Machine-learning estimates, not calculations

With ML-estimated r2SCAN+rVV10, we obtain for CuCl(111)A grown on Na2O(111) a W_sep of 0.3 J/m2.
With ML-estimated r2SCAN+rVV10, we obtain for BaI2(001) grown on trigonal La2O3(0001) a W_sep of 0.5 J/m2.
Calculations on Ti3SiC2(0001) grown on TiTe2(0001) with ML-estimated r2SCAN+rVV10 yield a W_sep of 2.4 J/m2.
Calculations on CoGe(110) grown on ScB2(11-20) with ML-estimated r2SCAN+rVV10 yield a W_sep of 3.9 J/m2.
Calculations on Ru(0001) grown on SrPd2(111) with ML-estimated r2SCAN+rVV10 yield a W_sep of 2.7 J/m2.
With ML-estimated r2SCAN+rVV10, we obtain for CoB(001) grown on TiSi2(111) (Fddd) a W_sep of 3.7 J/m2.
Calculations on YRh2(110) grown on TaRuSb(110) with ML-estimated r2SCAN+rVV10 (remark: this method failed a lab check: work of separation) yield a W_sep of 3.5 J/m2.
With ML-estimated r2SCAN+rVV10, we obtain for Fm-3m Ni(110) on I4/mmm Pr2O2Te(101) (remark: this method failed a lab check: work of separation) a W_sep of 1.6 J/m2.
With ML-estimated r2SCAN+rVV10, we obtain for SrY2O4(100) grown on RbDyS2(0001) a W_sep of 0.7 J/m2.
Calculations on Cu(110) grown on MnIr(110) with ML-estimated r2SCAN+rVV10 yield a W_sep of 3.6 J/m2.
With ML-estimated r2SCAN+rVV10, we obtain for TaS2(0001) grown on As(0001) a W_sep of 0.4 J/m2.
Calculations on Ti2AlN(0001) grown on NaHoS2(0001) with ML-estimated r2SCAN+rVV10 (remark: this method failed a lab check: work of separation) yield a W_sep of 1.5 J/m2.
With ML-estimated r2SCAN+rVV10, we obtain for BaNbO3(100) grown on Zr3Te(110) a W_sep of 3 J/m2.
Calculations on trigonal SiO2(01-11) grown on PtS(001) with ML-estimated r2SCAN+rVV10 yield a W_sep of 1.1 J/m2.
With ML-estimated r2SCAN+rVV10, we obtain for Rh(111) on MgWO4(010) (wolframite structure) (remark: this method failed a lab check: a work of adhesion's change between two substrates) a W_sep of 0.9 J/m2.
With ML-estimated r2SCAN+rVV10, we obtain for Pm-3m Sc3InN(100) on P4/nmm ZrSiS(001) a W_sep of 1.6 J/m2.